Machine-learning estimates, not calculations

3C-SiC (F-43m, #216), diffusion of silicon-site tantalum via silicon vacancies, neutral charge state by ML-HSE06 → migration barrier 4.95 eV